Calculated results with some random noise added

With approximate r2SCAN, we obtain for mobile interstitial Ag in the +1 charge state in ZnS (zinc-blende) a migration enthalpy (in all three dimensions) of 0.56 eV.